crystal, functional, interfacial energy γ [J/m2]
Mg₂Y/SiGe(110) interface, ML-r²SCAN, -0.65
NbCo₂Ga/AlN(101̄0) interface, ML-r²SCAN, 2.86
VCoSi/c-BN(110) interface, ML-r²SCAN, 4.31
Ta3Sb on SiGe(110), ML-r²SCAN, 0.83
ZrNi₂Si₂/ZnO(0001) interface, ML-r²SCAN, -1.57
Y5Sn3 on AlN(10-10), ML-r²SCAN, 1.46
VPd₂/AlGaAs₂(001) interface, ML-r²SCAN, 0.37
WRh₃/SiGe(100) interface, ML-r²SCAN, -0.43
TiGe₂/c-BN(110) interface, ML-r²SCAN, 3.01
HfSi₂/SiGe(110) interface, ML-r²SCAN, 1.24
ErZn12 on N-terminated diamond(110), ML-r²SCAN, 5.05
Hf₅Si₃/4H-SiC(0001̄) interface, ML-r²SCAN, 1.82
PtPb₄/AlAs(110) interface, ML-r²SCAN, 0.78
Ti₂Ga/InGaAs₂(110) interface, ML-r²SCAN, 0.41
"Fe₃Ge/Si(110) interface, with S segregation", ML-r²SCAN, 1.68
VIr/Ga₂AsP(001) interface, ML-r²SCAN, 1.06
HfAl3 on 4H-SiC(0001), ML-r²SCAN, 1.81
TiRu on Si(111), ML-r²SCAN, 0.83
Ti₃Pt/ZnO(101̄0) interface, ML-r²SCAN, -2.98
YZn/CdSe(101̄0) interface, ML-r²SCAN, -1.66
Pd₃P/4H-SiC(0001̄) interface, ML-r²SCAN, 1.10
TiPt₃/Ge(100) interface, ML-r²SCAN, 0.54
TiB2 on AlN(000-1), ML-r²SCAN, 2.42
ZrPd₃/Ga₂AsSb(001) interface, ML-r²SCAN, 0.86
MgGa₂/c-BN(001) interface, ML-r²SCAN, 3.90
TiS/AlGaSb₂(110) interface, ML-r²SCAN, 0.86
Hf on AlAs(110), ML-r²SCAN, 0.04
TiH₂/AlGaN₂(0001̄) interface, ML-r²SCAN, -0.86
TiFe₂Ga/CdZnTe₂(001) interface, ML-r²SCAN, 0.75
Pd₃Sn/β-Ga₂O₃(2̄01) interface, ML-r²SCAN, 1.58
CoPt/CdZnTe₂(001) interface, ML-r²SCAN, 1.11
AuPb₂/Ge(100) interface, ML-r²SCAN, 0.62